Estimates from a network trained on simulations (not first-principles results)

ML-r²SCAN, against HSE06's band edges gives Nb on Th's site in Th2Se5 (Pbcn) a min(E_T − E_V, E_C − E_T) for the deepest defect level of 0.48 eV.
ML-r²SCAN+rVV10, against HSE06's band edges gives a Co atom occupying a Sb lattice site in ScSb3Se6 (R-3m) a min(E_T − E_V, E_C − E_T) for the deepest defect level of 0.33 eV.